# Learned estimates of DFT results for materials that may not exist (not simulated directly)

When the K3SiF7(102) surface (space group P4/mbm) is calculated with ML-r²SCAN+rVV10, the ionization energy is 6.6 eV.

When the (001) surface of Cs2PuO2Br4 (space group P21/c) is calculated with ML-r²SCAN+U+rVV10, the ionization energy is 6.4 eV.

When the lithium strontium orthosilicate(010) surface (space group Pc) is calculated with ML-r²SCAN+rVV10, the ionization energy is 5.2 eV.

We ran ML-r²SCAN+U+rVV10 on the Ca2VCl6(100) surface (space group C2/m) and found that its ionization energy is 6.0 eV.

We ran ML-r²SCAN+U on the BaMn(AsO4)2(11-2) surface (space group C2/m) and found that its ionization energy is 7.5 eV.

We ran ML-r²SCAN+rVV10 on the InAlSe3S2(312) surface (space group Cc) and found that its ionization energy is 5.8 eV.

We ran ML-r2SCAN meta-GGA on the (100) surface of BCoO3 (space group Pnma) and found that its ionization energy is 7.1 eV.

When the (001) surface of PbBi6O12 (space group P-1) is calculated with ML-r2SCAN meta-GGA, the ionization energy is 5.3 eV.

We ran ML-r2SCAN meta-GGA on the (10-14) surface of NaSr4YIr2O12 (space group R-3m) and found that its ionization energy is 4.8 eV.

When the Cr3Mo2O12(100) surface (space group Pbcn) is calculated with ML-r2SCAN meta-GGA, the ionization energy is 7.6 eV.

When the (100) surface of Ca2Mg2Hf3ZrO12 (space group P41) is calculated with ML-r2SCAN meta-GGA, the ionization energy is 5.2 eV.

When the (101) surface of Y2Si2O7 (space group P21/c) is calculated with ML-r2SCAN meta-GGA, the ionization energy is 6.2 eV.

When the Sr5Zn4B6O18(0001) surface (space group R3) is calculated with ML-r²SCAN+rVV10, the ionization energy is 5.1 eV.

When the (101) surface of Sm2S3 (space group P21/m) is calculated with ML-r2SCAN meta-GGA (remark: 4f levels left out), the ionization energy is 6.3 eV.

When the Ce2MnO4(100) surface (space group Fd-3m) is calculated with ML-r²SCAN+U, the ionization energy is 2.7 eV.

When the BiScPtS3(001) surface (space group P212121) is calculated with ML-r²SCAN+rVV10, the ionization energy is 5.3 eV.